Machine-learning estimates, not calculations

We ran surrogate r2SCAN meta-GGA on vacancy-mediated Fe diffusion on the Si sublattice in 3C-carborundum (F-43m) (+3 charge state) and found that its migration barrier is 5.89 eV.
When vacancy-mediated Si diffusion on the N sublattice in WC-type tantalum(III) nitride (P-6m2) is calculated with ML-predicted r2SCAN meta-GGA, the migration barrier is 4.99 eV.
When Te migration by the vacancy mechanism in ZrN (Fm-3m) (rock-salt, on Zr's site, paired with a vacancy of Zr) is calculated with surrogate r2SCAN meta-GGA, the migration barrier is 3.5 eV.
When vacancy-mediated Mo diffusion on the Ga sublattice in β-gallia (C2/m) (neutral) is calculated with ML-r2SCAN meta-GGA, the migration barrier is 2.86 eV.
We ran ML-r2SCAN meta-GGA on interstitial vanadium diffusion in zinc monoxide (ZnO) (+5 charge state) and found that its migration barrier is 1.65 eV.
We ran estimated r2SCAN meta-GGA on Co migration by the interstitial mechanism in Al2O3 (C2/m) (θ-phase, charge +2) and found that its migration barrier is 0.43 eV.
We ran surrogate HSE06 hybrid DFT on Ru$_{\mathrm{i}}$ diffusion in zinc monoselenide (ZnSe) (+4 charge state) and found that its migration barrier is 1.47 eV.
When Cr migration by the interstitial mechanism in ZrO2 (P21/c) (monoclinic, charge +2) is calculated with ML-r2SCAN meta-GGA, the migration barrier is 2.72 eV.
When Cu$_{\mathrm{i}}$ diffusion in gallium mononitride (GaN) (+2 charge state) is calculated with ML-predicted HSE06 hybrid DFT, the migration barrier is 0.87 eV.
When Mg$_{\mathrm{i}}$ diffusion in orthorhombic disilicon dinitride oxide (Cmc2$_1$) (neutral) is calculated with surrogate r2SCAN meta-GGA, the migration barrier is 0.74 eV.
We ran ML-predicted HSE06 hybrid DFT on N migration by the interstitial mechanism in Cu2O (Pn-3m) (cuprite, charge -1) and found that its migration barrier is 1.11 eV.
When As$_{\mathrm{i}}$ diffusion in orthorhombic yttrium(III) fluoride (Pnma) (+3 charge state) is calculated with ML-predicted HSE06 hybrid DFT, the migration barrier is 1.65 eV.
When N$_{\mathrm{i}}$ diffusion in gallium monophosphide (GaP) (-1 charge state) is calculated with surrogate r2SCAN meta-GGA, the migration barrier is 1.5 eV.
We ran surrogate r2SCAN meta-GGA on Cr$_{\mathrm{i}}$ diffusion in anatase titanium(IV) oxide (I4$_1$/amd) (+1 charge state) and found that its migration barrier is 0.99 eV.
We ran ML-r2SCAN meta-GGA on Ru migration by the interstitial mechanism in In2O3 (Ia-3) (bixbyite, charge +3) and found that its migration barrier is 1.74 eV.
We ran surrogate r2SCAN meta-GGA on Cr$_{\mathrm{i}}$ diffusion in tetragonal tin(II) oxide (P4/nmm) (+2 charge state) and found that its migration barrier is 0.72 eV.